Values estimated by a neural network for materials that may not exist

We ran ML-r2SCAN meta-GGA on LiMn4Rh2Co4Au (space group P4/mmm) and found that its enthalpy of formation is -0.16 eV atom⁻¹.

When V₂Ni₃Ru₃ (space group Pmmm, #47) is calculated with ML-r2SCAN meta-GGA, the enthalpy of formation is -0.17 eV atom⁻¹.

We ran ML-r2SCAN meta-GGA on Ca₄Si₄NiPd₇ (space group Pnma, #62) and found that its enthalpy of formation is -0.78 eV atom⁻¹.

We ran ML-r2SCAN meta-GGA on Ni₂As₃ (space group Cmc2₁, #36) and found that its enthalpy of formation is -0.20 eV atom⁻¹.